Estimated by a model fitted to DFT

[ML-estimated r2SCAN+rVV10] LaZn₅(101̄0) grown on Hf(0001): work of separation = 3.11 J/m²
[ML-estimated r2SCAN+rVV10] CdGeAs₂(100) grown on SrN₆(001): work of separation = 0.65 J/m²
[ML-estimated r2SCAN+rVV10] ZnSe(111)B grown on SrF₂(111): work of separation = 0.57 J/m²
[ML-estimated r2SCAN+rVV10] I4/mmm NbPd3(101) on P63/mmc Cr2AlC(0001): work of separation = 4.78 J/m²
[ML-estimated r2SCAN+rVV10] F-43m GaN(100) on P-3m1 HfS2(0001): work of separation = 0.62 J/m²
[ML-estimated r2SCAN+rVV10] YCu₅(112̄1) grown on hexagonal Co(101̄0): work of separation = 3.3 J/m²
[ML-estimated r2SCAN+rVV10] trigonal La₂O₃(0001) grown on hexagonal MoTe₂(0001): work of separation = 0.4 J/m²
[ML-estimated r2SCAN+rVV10] film of Ce(111) on MoB(112) (remark: this method has passed no lab check, and failed one on pairs that react): work of separation = 3.38 J/m²
[ML-estimated r2SCAN+rVV10] Fm-3m TbAs(100) on P6/mmm AlB2(10-11): work of separation = 1.39 J/m²
[ML-estimated r2SCAN+rVV10] RuAs₂(101) grown on TbNiSb(100): work of separation = 2.42 J/m²
[ML-estimated r2SCAN+rVV10] Ta₃B₂(100) grown on CaMoO₄(112) (remark: this method failed a lab check: work of separation): work of separation = 1.93 J/m²
[ML-estimated r2SCAN+rVV10] film of Ce(001) on V₂C(111) (remark: this method has passed no lab check, and failed one on pairs that react): work of separation = 3.2 J/m²
[ML-estimated r2SCAN+rVV10] P63/mmc Ti3AlC2(0001) on Pm-3m PdCu3(100): work of separation = 4.61 J/m²
[ML-estimated r2SCAN+rVV10] Ti₃AlC₂(0001) grown on MoB₂(011̄2): work of separation = 4.18 J/m²
[ML-estimated r2SCAN+rVV10] Pm-3n Cr3Si(110) on P4/mmm CuAu(110): work of separation = 3.76 J/m²
[ML-estimated r2SCAN+rVV10] Cu(110) grown on HfSiS(001): work of separation = 1.32 J/m²
[ML-estimated r2SCAN+rVV10] FeNi₃(111) grown on SnNb₂O₆(100) (remark: this method failed a lab check: work of separation): work of separation = 1.06 J/m²
[ML-estimated r2SCAN+rVV10] Pbcn V2C(110) on Pm-3n Nb3Pt(110): work of separation = 5.51 J/m²
[ML-estimated r2SCAN+rVV10] BaNb₄O₆(001) grown on HfC(100): work of separation = 1.22 J/m²
[ML-estimated r2SCAN+rVV10] Im-3m V(110) on Fd-3m ZnFe2O4(110) (remark: this method failed a lab check: work of separation): work of separation = 3.71 J/m²
[ML-estimated r2SCAN+rVV10] SiTe₂(0001) grown on c-BN(110) (remark: this method failed a lab check: work of separation): work of separation = 0.28 J/m²
[ML-estimated r2SCAN+rVV10] I4/mmm Pa(110) on Fd-3m ZrMo2(111): work of separation = 5.09 J/m²
[ML-estimated r2SCAN+rVV10] rhombohedral Ga₂O₃(011̄2) grown on rhombohedral LaAlO₃(112̄0): work of separation = 1.35 J/m²
[ML-estimated r2SCAN+rVV10] LaSn₃(111) grown on WC(112̄0): work of separation = 2.78 J/m²